Estimates for ideal, clean interfaces

[estimated r²SCAN+rVV10] Fd-3m PrPt2(110) on Cmcm CaAg(001): work of separation (WoS) = 2.28 J m-2
[estimated r²SCAN+rVV10] Li(110)/diamond-type C(110) interface (remark: this method failed its lab check): interfacial cleavage energy = 2.53 J m-2
[estimated r²SCAN+rVV10] Ta3AlC2(0001) [P63/mmc]/K2Pt(111) [Fm-3m] stack (remark: this method failed a lab check: work of separation): work of separation (WoS) = 2 J m-2
[estimated r²SCAN+rVV10] VP(10-10) [P63/mmc]/Ta5B6(010) [Cmmm] stack: work of separation (WoS) = 4.95 J m-2
[estimated r²SCAN+rVV10] TbAs(100) [Fm-3m]/Cu2ZnGeS4(001) [I-42m] stack (remark: this method failed a lab check: work of separation): work of separation (WoS) = 0.88 J m-2
[estimated r²SCAN+rVV10] Mo3Ga(110) [Pm-3n]/CuTe(001) [Pmmn] stack: work of separation (WoS) = 2.04 J m-2
[estimated r²SCAN+rVV10] ScF3(110) [Pm-3m]/BaZrO3(100) [Pm-3m] stack: work of separation (WoS) = 0.67 J m-2
[estimated r²SCAN+rVV10] Ni2Si(001) [Pnma]/LaRu2(111) [Fd-3m] stack: work of separation (WoS) = 3.21 J m-2